ML estimates for materials that may not exist:

triclinic InLi$_2$KTe$_4$ [#1], Zn atom occupying a Li lattice site | ML-r2SCAN+rVV10 with HSE06 band edges (remark: further charges may be stable) | (0/+) donor level above the valence band 1.46 eV
cubic cadmium telluride [#216], Te antisite on the Cd site | ML-HSE06 (remark: further charges may be stable) | (0/+) donor level above the valence band 0.51 eV
monoclinic V$_3$LaO$_9$ [#11], Sc atom occupying a vanadium lattice site | ML-HSE06 (remark: further charges may be stable) | (0/+) donor level above the valence band 1.54 eV
orthorhombic Nb$_2$Ba$_2$O$_7$ [#36], W atom occupying a Nb lattice site | ML-HSE06 (remark: further charges may be stable) | (0/+) donor level above the valence band 3.74 eV
triclinic C$_8$H$_8$O$_2$Se [#2], Cu atom occupying a C lattice site | ML-DD-RSH-CAM (remark: further charges may be stable) | (0/+) donor level above the valence band 1.27 eV
orthorhombic GaScSr$_2$S$_5$ [#36], Pm atom occupying a Sr lattice site | ML-HSE06 (remark: further charges may be stable; 4f levels left out) | (0/+) donor level above the valence band 2.84 eV
triclinic ordered Hf$_{0.5}$Ti$_{0.5}$O$_2$ [#2], Nb atom occupying a Ti lattice site | ML-HSE06 (remark: further charges may be stable) | (0/+) donor level above the valence band 3.94 eV
monoclinic titanium dioxide [#14], N atom occupying an O lattice site | ML-HSE06 (remark: further charges may be stable) | (0/+) donor level above the valence band 1.33 eV